# Output of a DFT surrogate for possibly hypothetical materials (not first-principles results)

Crystal	Theory	Remark	Work of separation [J/m²]
Cmce Bi2TeO6(110) on Fm-3m KBr(100)	ML-r2SCAN+rVV10	this method failed a lab check	0.5
Cr₂O₃(01-12) on top of Li₂Te(111)	ML-r2SCAN+rVV10	this method failed a lab check	0.8
In(101) on top of CdAs₂(110)	ML-r2SCAN+rVV10	this method failed a lab check	0.8
CoSn(10-10) on top of TiGa₃(001)	ML-r2SCAN+rVV10	this method failed a lab check	3.1
TeO₂(101) on top of monoclinic BiVO₄(010)	ML-r2SCAN+rVV10	this method failed a lab check	0.6
NaTmS₂(10-11) on top of GeSb₂Te₄(0001), lattice match 2	ML-r2SCAN+rVV10	this method failed a lab check	0.2
LiF(100) on top of Ga₂AsP(112) [zincblende (110)]	ML-r2SCAN+rVV10	this method failed a lab check	0.2
ZnSe(110) on top of CaO₂(001)	ML-r2SCAN+rVV10	this method failed a lab check	0.3
NiAl(110) on top of ThRh₃(110)	ML-r2SCAN+rVV10	this method failed a lab check	4.1
I4/mmm TaNi2(001) on Pmc21 ScAlN2(100) [wurtzite (11-20)]	ML-r2SCAN+rVV10	this method failed a lab check	2.8
V₂AlC(0001) on top of ZnO(10-10)	ML-r2SCAN+rVV10	this method failed a lab check	3.1
β-W(110) on top of Bi(0001)	ML-r2SCAN+rVV10	this method failed a lab check	2.4
BaSnO₃(110) on top of Ba₂CaWO₆(112), lattice match 3	ML-r2SCAN+rVV10	this method failed a lab check	2.8
Cu₃TaTe₄(100) on top of TiB₂(0001)	ML-r2SCAN+rVV10	this method failed a lab check	2.2
Cr(100) on top of BaZnO₂(10-10)	ML-r2SCAN+rVV10	this method failed a lab check	2.0
Ima2 Ba2In2O5(100) on P21/m MoTe2(001), fit 2	ML-r2SCAN+rVV10	this method failed a lab check	0.8